Formula & Theory & Density [g/cm³] \\
\hline
a-Si0.58Al0.36Ti0.03Y0.03O1.14N0.443 & an ML model of a learned potential & 2.80 \\
a-As29Mg13S22Se36 & an ML model of a learned potential & 3.66 \\
non-crystalline AlSiON (22.5 at.% Al, 18.4 at.% Si, 36.7 at.% O and 22.5 at.% N) & an ML model of a learned potential & 2.84 \\
a-Al0.63Ge0.37O1.064N0.414 & an ML model of a learned potential & 3.43 \\
a-Si5Ge7S88 & an ML model of a learned potential & 2.00 \\
amorphous Sb18Si14Ge15Te35Se18 & an ML model of a learned potential & 4.81 \\
amorphous Al59Se36Y5 oxide & an ML model of a learned potential & 3.40 \\
a-As21Si13Ga5S57Te4 & an ML model of a learned potential & 2.66 \\
amorphous 35.8La2O3–30.8Al2O3–33.3SiO2 (mol%) & an ML model of a learned potential & 4.48 \\
amorphous Sb63Sr37 oxide & an ML model of a learned potential & 4.49 \\
amorphous As51Si8Te41 & an ML model of a learned potential & 4.96 \\
a-Ge37Ga14S49 & an ML model of a learned potential & 3.63 \\
amorphous Al52As48 oxide & an ML model of a learned potential & 3.28 \\
amorphous 78SiO2–16MgO–6TiO2 (mol%) & an ML model of a learned potential & 2.30 \\
a-Si0.54Ta0.29Al0.17O1.185N0.584 & an ML model of a learned potential & 4.37 \\
a-Sb29S71 & an ML model of a learned potential & 3.61 \\